- trigonal ZrSe₂(0001) deposited on hexagonal Ca₅P₃O₁₂F(112̄0): ML-r²SCAN+rVV10 with HSE06 band edges VBO (ZrSe₂ relative to Ca₅P₃O₁₂F) 1.52 eV
- Na(110)/LiYF₄(112) interface: ML-r²SCAN+rVV10 (remark: this method failed a lab check) W_sep 0.31 J m-2
- trigonal WAl₂O₆ (space group P3̄1m), point defect Mgᵢ: an ML model of the study of a defect (r²SCAN, against HSE06's band edges, with one trapped carrier's self-interaction removed) (remark: further charges may be stable) E_f(defect) at E_F = (E_V + E_C)/2 for the most favorable chemical potentials 0.26 eV
- amorphous Pr0.9Tm0.1O1.5 on GaN: ML-r²SCAN with hybrid band edges (remark: a learned potential made the glass; this method failed a lab check; 4f levels left out) CBO (Pr₀.₉Tm₀.₁O₁.₅ relative to GaN) 1.40 eV
- NiSi in contact with O-terminated diamond(110): ML-r²SCAN with HSE06 band edges (remark: this method failed a lab check) Φ_Bn 3.50 eV
- glassy Hf-Ti-O (cation ratio Hf:Ti = 58:42): ML-r²SCAN with HSE06's shift (remark: a learned potential made the glass; this method failed a lab check) predicted E_Tauc 4.22 eV
- orthorhombic Ru₂NiCu₂Cr₂Mn₂Li₂ (space group Pmmm): ML-r2SCAN meta-GGA predicted VBM–CBM gap 0.00 eV
- BaTa2O6 (space group P4/mmm): ML-r2SCAN meta-GGA effective mass of electrons 0.50 m₀
- YB₁₂ in contact with CdS(0001̄): ML-r²SCAN with HSE06 band edges (remark: this method failed a lab check) Φ_Bn 0.13 eV
- tetragonal Ni₃Cu₃FeCr₃V₄ (space group P4/mmm): ML-DFT (PBEsol) room-temperature resistivity 34.9 μΩ·cm
- monoclinic TiCrCuS₄ (100) (space group P2): ML-r2SCAN meta-GGA ionisation energy 5.46 eV
- nitrogen in tungsten at 550 K: ML-r2SCAN meta-GGA free energy of solute segregation to grain boundaries -2.86 eV